monoclinic C2H8F6CuNTc (P21/c); ML-r²SCAN+rVV10 shifted to the HSE06 gap; n (E ∥ c, λ = 589 nm) 1.58
trigonal NaCoMnF6 (P-31c); ML-r²SCAN+U shifted to the HSE06 gap; n (E ∥ c, λ = 589 nm) 1.46
KCaScCl6 (P-31c); ML-r²SCAN+rVV10 shifted to the HSE06 gap; n (E ∥ c, λ = 589 nm) 1.67
Ni7MnO16 (P-3m1); ML-r²SCAN+U shifted to the HSE06 gap; n (E ∥ c, λ = 589 nm) 2.65
trigonal MnGeTeO6 (P-31c); ML-r²SCAN+U shifted to the HSE06 gap; n (E ∥ c, λ = 589 nm) 1.87
orthorhombic Ca2NpN3 (Cmc21); ML-r²SCAN shifted to the HSE06 gap; n (E ∥ c, λ = 589 nm) 2.62
orthorhombic Cs2PoI3Cl3 (Ima2); ML-r²SCAN shifted to the HSE06 gap + SOC; n (E ∥ c, λ = 589 nm) 2.66
triclinic ordered Ba1.5Sr1.5SnTe4 (P1); ML-r²SCAN+rVV10 shifted to the HSE06 gap; n (E ∥ c, λ = 589 nm) 3.15